formula	space group	theory	remark	result
Ni5Ba6O15	R32, No. 155	ML-r2SCAN+U	without LO-TO splitting	highest zone-center phonon frequency 666 cm⁻¹
Ca2F	Pnma, No. 62	ML-r2SCAN	-	shear modulus 13.8 GPa
Sr2ZnNiAg3P2Pd3	Cm, No. 8	ML-r2SCAN	-	plasma frequency 3.64 eV
V6C5(0001) (P3_112)/Ta3N5(110) (Cmcm)	-	ML-r2SCAN+rVV10 with HSE06 band edges	this method failed a lab check	electron barrier 0.26 eV